1. monoclinic Cd2Mg2Te3Se (C2), In-on-Cd substitution (In_Cd): ML-DD-RSH-CAM (remark: further charges may be stable) transition level above valence band (+1/0) 2.5 eV
2. monolayer MoSSe (S side down) on TiSe2: ML-r2SCAN+rVV10 with HSE06 band edges (remark: this method failed a lab check) electron barrier 1.0 eV
3. orthorhombic SnBrF (Pnma): ML-r2SCAN+rVV10 hole mass 1.4 m_e
4. LiSr3BiO6 (P21/c): ML-r2SCAN formation energy -2.4 eV/atom